Calculated results with some random noise added

formula; space group; system; method; remark; result
4H-SiC; -; Ti on Si's site next to interstitial O; approximate HSE06; -; pair binding energy (Ti_Si(0) + O_i(+1) → Ti_Si–O_i(+1)) 0.54 eV
monoclinic HfO2; P21/c; C on O's site next to F on O's site; approximate HSE06; "C_O–F_O(+7) has rearranged away from the named sites; C_O–F_O(+7) may not be converged; C_O–F_O(+5) may not be converged"; transition level for +7/+5 relative to the VBM 1.37 eV
wurtzite GaN; P63mc; Ga vacancy beside a F_N substitution; approximate HSE06; -; location of ε(+1/0) above the valence band edge 1.4 eV
monoclinic ZrO2; -; first-neighbour pair formed by the Nb-on-Zr substitution and the Hf_Zr substitutional defect; approximate HSE06; -; energy lowering upon pairing, Hf_Zr(0) + Nb_Zr(-1) → Hf_Zr–Nb_Zr(-1) -0.08 eV
diamond cubic Si; Fd-3m; nearest-neighbour configuration of the In_Si substitutional defect and an interstitial Li atom; approximate HSE06; -; energy lowering upon pairing, In_Si(-1) + Li_i(+1) → In_Si–Li_i(0) 0.4 eV